Estimates, from a fitted model

# ML-estimated lattice parameter c [nm]; ML-estimated bulk modulus K [GPa]; ML-estimated formation enthalpy [eV per atom]
SnGeO4 [I41/a]: 0.64 229 -1.94
tetragonal Cu₂.₉Cd₀.₁SbS₄ [I4̄2m]: 1.09 71 -0.32
trigonal PrLi₃Sb₂ [P3̄m1]: 0.74 43.9 -0.92
trigonal GaSrGeH [P3m1]: 0.444 49.9 -0.48
hexagonal CeSiAu [P6̄2m]: 0.70 90 -0.83
rhombohedral Nb₀.₄As₃.₆O₃ [R3̄m]: 1.56 31.5 -1.07
MgBeSi2P4 [I-4]: 1.02 90 -0.48
hexagonal Cd₀.₇₅Yb₀.₂₅ [P6/mmm]: 0.57 53 -0.31
rhombohedral Au₆Eu₂I₃ [R3̄c]: 1.22 44.1 -0.78
MnBi0.64Sb1.36Te4 [R-3m]: 4.40 32.8 -0.25
tetragonal Ti₂CrB₂Rh₅ [P4/mbm]: 0.294 247 -0.64
CeRhIn4.79Sn0.21 [P4/mmm]: 0.81 81 -0.52
Na2Pr2Ti3O10 [I4/mmm]: 1.91 130 -3.26
NdIr4Mg2 [I4/mmm]: 0.94 159 -0.47
Mo0.94O0.06 [P63/mmc]: 0.76 269 -0.09
tetragonal HoLa₂ClO₄ [P4/mmm]: 1.06 83 -3.68
tetragonal Sm₂Sr₃O₅Cl₂ [I4/mmm]: 2.06 75 -3.39
tetragonal P₀.₆₃Sb₀.₀₇Si₀.₅Te₀.₈Ti [P4/nmm]: 1.30 49.4 -0.86
hexagonal Mg₆Ga₆CaSe₁₆ [P6̄]: 1.04 45.0 -1.15
rhombohedral Ga₅La₆C [R3̄c]: 1.25 59 -0.62
rhombohedral Ti₅LaO₁₂ [R3̄m]: 1.72 162 -3.38
hexagonal TmRb₃Si₂O₇ [P6₃/mcm]: 1.32 73 -3.01
trigonal Ba₀.₀₃Ca₀.₉₇Mn₂P₂ [P3̄m1]: 0.70 62 -0.93
trigonal In₃P₇ [P3̄]: 0.81 58 -0.20
tetragonal CaC₂O₂ [I4̄2d]: 1.08 62 -1.64
YbKO [P63/mmc]: 1.04 26.7 -1.91
tetragonal Tb₂Pd₂Ni₀.₀₈Mg₀.₉₂ [P4/mbm]: 0.419 74 -0.77
hexagonal ZnSrSiO₄ [P6₃]: 0.70 96 -2.95
trigonal Ho₂O₂Te [P3̄m1]: 1.00 95 -3.28
Eu0.95Co1.9As2Bi0.05 [I4/mmm]: 1.15 48.3 -0.68
hexagonal Cu₉K₃Ce₂P₇ [P6̄]: 0.53 65 -0.61
hexagonal Ce₂C₄Ag₃O₁₂F [P6₃/mmc]: 1.09 86 -1.98